compound; symmetry; case; functional; remark; result
Ba2YIn13Pd3; Cmc21; -; ML-r2SCAN; -; density of states at the Fermi level 0.38 per eV per atom
Ag2CaSn; Fm-3m, cubic; -; ML-r2SCAN; -; bulk/shear modulus ratio 3.3
TaAlO4; I41/amd; -; ML-r2SCAN; -; predicted min. direct gap (incl. SOC) 4.3 eV
Mo2O48Sn17Ti5; C2, monoclinic; -; ML-r2SCANh; -; max. atomic moment 1.1 Bohr magnetons
ZnCdSe (37.5% Zn)/Hg0.4375Mg0.5625S0.1875Se0.8125 heterostructure on a (001) Hg0.6875Mg0.3125Se substrate; -; -; ML-HSE06 with spin–orbit coupling; -; predicted band gap of Hg0.4375Mg0.5625S0.1875Se0.8125 1.6 eV
AuCaMgZn; P3121, trigonal; -; ML-r2SCAN; -; reflectivity (550 nm) 69 %
Au2IrNi9Ti3; C2/m, monoclinic; -; ML-r2SCAN; -; reflectivity (633 nm) 63 %
Al2IrPtRh2Ti2; P-4m2, tetragonal; -; ML-r2SCAN; -; d ln M/d ln V 3.7
Ac3Au2GeSi7; P2/m, monoclinic; -; ML-r2SCAN; -; F_vib(298 K) -19 meV per atom
CdCu2S2Se2Si; Fmm2, orthorhombic; point defect V_S; ML-DD-RSH-CAM; further charges may be stable; (0/1-) level's depth below the conduction band minimum 0.2 eV
CuGe4Pt3Zr2; P-4m2, tetragonal; -; ML-r2SCAN; -; ρλ along the most favorable axis 21 ×10⁻¹⁶ Ω m²
BeCo3Pd3Si19Y; Pm, monoclinic; -; ML-r2SCAN; -; cohesive energy 4.8 eV per atom
CsRbTeCl2F4; Cc; -; ML-r2SCAN+rVV10; -; cohesive energy 3.4 eV per atom
Rb2Li2SiO4; C2/m; -; ML-r2SCAN shifted to the HSE06 gap; -; η_max of an ideal 0.5 μm thick solar cell (direct transitions only) 0 %
Cu2NbRbTe4; Pna21, orthorhombic; -; ML-r2SCAN+rVV10 shifted to the HSE06 gap; -; refractive-index anisotropy at 589 nm 0.4
amorphous Al65Hf18Sc17 oxide; -; -; ML-r2SCAN+rVV10; a learned potential made the glass; bond length (mean) 1.94 Å
Ra2GeTe2Se2; C2/c; at 300 K; ML-r2SCAN+rVV10; -; lattice thermal conductivity (kL) 0.7 W/m·K
Bi2Ca4Sb; I-42d, tetragonal; -; ML-r2SCAN+rVV10; -; DOS(EF) (with SOC) 0.62 per eV per atom
GaLuO4Zn; Cmcm, orthorhombic; point defect Ni_Zn, in the growth that favours it most; ML-r2SCAN with HSE06 band edges; further charges may be stable; formation energy in the +2 charge state with the Fermi level at the valence band maximum -0.9 eV
Hf3NiSb7; Pnma, orthorhombic; -; ML-r2SCAN; -; longitudinal sound velocity vL 4.2 km s⁻¹
C8H8CdN4S2; P21, monoclinic; -; ML-r2SCAN with spin–orbit coupling; -; Eg (r2SCAN+SOC) 3.5 eV
AgHf3Rh2; P4/mmm, tetragonal; -; ML-r2SCAN; -; fraction of incident sunlight absorbed by an opaque specimen 38 %
GaSc3Se2SnTe6; P1, triclinic; -; ML-r2SCAN+rVV10 shifted to the HSE06 gap; -; photon energy at which the direct absorption coefficient reaches 1 μm⁻¹ 1.2 eV
Ga2La2Nb3Ni; P31, trigonal; -; ML-r2SCAN; -; lowest bare plasma energy over all polarisations 1.8 eV